{"compound": "TiMn₃B₂", "space_group": "P6/mmm, No. 191", "method": "ML-r2SCAN meta-GGA", "absorption of a small sphere in water (700 to 1350 nm) [μm²/μm³]": 4.67}
{"compound": "Sr₂LaNi₄Ge₃Pt₂", "space_group": "P4̄m2, No. 115", "method": "ML-r2SCAN meta-GGA", "absorption of a small sphere in water (700 to 1350 nm) [μm²/μm³]": 6.57}
{"compound": "PdNi₂Rh₃", "space_group": "P6/mmm, No. 191", "method": "ML-r2SCAN meta-GGA", "absorption of a small sphere in water (700 to 1350 nm) [μm²/μm³]": 2.21}
{"compound": "Sc₄Hg₃Pd₉", "space_group": "Immm, No. 71", "method": "ML-r2SCAN meta-GGA", "absorption of a small sphere in water (700 to 1350 nm) [μm²/μm³]": 5.73}
{"compound": "Sc₃V₆C₈", "space_group": "R3̄, No. 148", "method": "ML-r2SCAN meta-GGA", "absorption of a small sphere in water (700 to 1350 nm) [μm²/μm³]": 5.52}
{"compound": "Tm₇Ge₃Pt₈", "space_group": "Pnma, No. 62", "method": "ML-r2SCAN meta-GGA", "absorption of a small sphere in water (700 to 1350 nm) [μm²/μm³]": 5.42}
{"compound": "ZrCuAl", "space_group": "P-62c", "method": "ML-r2SCAN meta-GGA", "absorption of a small sphere in water (700 to 1350 nm) [μm²/μm³]": 4.25}
{"compound": "Ti₄RhAg", "space_group": "P4/mmm, No. 123", "method": "ML-r2SCAN meta-GGA", "absorption of a small sphere in water (700 to 1350 nm) [μm²/μm³]": 3.82}
{"compound": "Sr₆Ca₃Si₃N₂", "space_group": "P3̄m1, No. 164", "method": "ML-r2SCAN meta-GGA", "absorption of a small sphere in water (700 to 1350 nm) [μm²/μm³]": 4.77}
{"compound": "AgNi₂Sn₆", "space_group": "P3̄1m, No. 162", "method": "ML-r2SCAN meta-GGA", "absorption of a small sphere in water (700 to 1350 nm) [μm²/μm³]": 2.78}
{"compound": "ZrTaMnRu", "space_group": "P4mm", "method": "ML-r2SCAN meta-GGA", "absorption of a small sphere in water (700 to 1350 nm) [μm²/μm³]": 3.44}
{"compound": "SnPd₉In₂", "space_group": "P4/mmm, No. 123", "method": "ML-r2SCAN meta-GGA", "absorption of a small sphere in water (700 to 1350 nm) [μm²/μm³]": 3.90}
{"compound": "La2V8InGa6Pd4", "space_group": "R-3m", "method": "ML-r2SCAN meta-GGA", "absorption of a small sphere in water (700 to 1350 nm) [μm²/μm³]": 4.15}
{"compound": "Mg12Pd5Ga2", "space_group": "C2/m", "method": "ML-r2SCAN meta-GGA", "absorption of a small sphere in water (700 to 1350 nm) [μm²/μm³]": 3.06}
{"compound": "Ca₁₂Ga₅Ge₄Pt₁₀", "space_group": "Amm2, No. 38", "method": "ML-r2SCAN meta-GGA", "absorption of a small sphere in water (700 to 1350 nm) [μm²/μm³]": 5.88}
{"compound": "La₃Ag₃Ga", "space_group": "C2/m, No. 12", "method": "ML-r2SCAN meta-GGA", "absorption of a small sphere in water (700 to 1350 nm) [μm²/μm³]": 5.49}